Estimates from a network trained on simulations for possibly hypothetical materials (not simulated directly):

SnGaKS4 (P-62c) | ML-HSE06 hybrid DFT | estimated electronic band gap: 2.95 eV
NbO2F (niobium dioxyfluoride) (Cc) | ML-HSE06 hybrid DFT | ε_inf: 3.93
Bi7YLa16O36 (P1) | ML-r2SCANh | estimated electronic band gap: 3.38 eV
Ba2Pd6SnP (R-3m) | ML-r2SCAN meta-GGA | shear modulus μ: 22.4 GPa
Rb2TiS2Se (R3) | ML-r2SCAN+rVV10 | estimated electronic band gap: 1.56 eV
Ba3In2Te4 (P-3m1) | ML-r2SCAN meta-GGA | estimated electronic band gap: 1.10 eV
CdZn2S3 (Imm2) | ML-r2SCAN+rVV10 | heat of formation: -0.91 eV per atom
amorphous SiO2 with a NiZr metal gate | ML-r2SCAN meta-GGA (remark: a learned potential made the glass) | work of separation with slabs frozen at the interface geometry: 2.19 J/m^2
Hf3Si2 deposited on 4H-SiC(0001) | ML-r2SCAN meta-GGA | interfacial energy γ: 1.83 J/m^2
bilayer LuAsS4 | ML-r2SCAN+rVV10 (remark: this method failed a lab check) | work of separation: 0.239 J/m^2
amorphous HfSiO4 with a Pd3Sr metal gate | ML-r2SCAN meta-GGA (remark: a learned potential made the glass) | work of separation with slabs frozen at the interface geometry: 1.50 J/m^2
MgFe2O4 (magnesium ferrite) (P1) | ML-r2SCAN+U (remark: without LO-TO splitting) | highest-frequency Γ mode without LO–TO splitting: 684 cm-1
Ag2Ba5N (Fmmm) | ML-r2SCAN+rVV10 | shear modulus μ: 7.4 GPa
BiAgPd (P63/mmc), (10-10) face | ML-RPBE | RPBE adsorption energy of N: 2.22 eV
Zr (zirconium) (P6/mmm), Co as a dilute alloying solute | ML-r2SCAN meta-GGA | enthalpy of solution from the pure element: 0.89 eV
I4/mcm Ta5Ge3(101) on Fm-3m KF(100), fit 2 | ML-r2SCAN+rVV10 with HSE06 band edges (remark: this method failed a lab check) | n-type Schottky barrier height: 1.33 eV